Estimated by a model fitted to DFT

Within ML-estimated HSE06, a nitrogen atom occupying an oxygen site next to tin substituting for aluminum in alpha-Al2O3 (remark: shallow levels aren't counted) is found to have a ε(+4/+2) measured down from the conduction band edge of 7.59 eV.
Within ML-predicted r2SCAN, F migration by the interstitial mechanism in TiSi2 [Fddd] (C54) is found to have a rate-limiting migration barrier of 0.84 eV.
A complex of Cd on the Hf site and a F_O substitution in monoclinic HfO2 was studied in ML-predicted HSE06 (remark: shallow levels aren't counted), where its E(-1/-3) − E_VBM equals 5.69 eV.
The 1NN complex of Be occupying one In site with a single N interstitial in bixbyite In2O3 [Ia-3] was studied in ML-predicted HSE06, where its charge-neutral pair binding energy equals 2.48 eV.